# Neural-network predictions for real and hypothetical materials (not calculations)

F-43m ScPtSb (100) covered by P4/nmm BaZrN2 (001) / ML-r2SCAN+rVV10 / interfacial dipole -2.5 eV
Sc2AuPt3Ga2 (P3m1) / ML-r2SCAN / Young's modulus E 126 GPa
monoclinic Sr2GdCu2TaO8 (Pm, No. 6), at 300 K / ML-r2SCAN / tunnelling contribution as a percentage of thermal conductivity 19
Ti5Mn4Pd (P-1) / ML-r2SCAN / interband imaginary permittivity ε″ at 1.5 eV 28